Surrogate-model predictions (not calculations).

orthorhombic AuGe2La3PdZn6 (Cmmm)
functional: ML-r2SCAN
hydrostatic bulk modulus: 85 GPa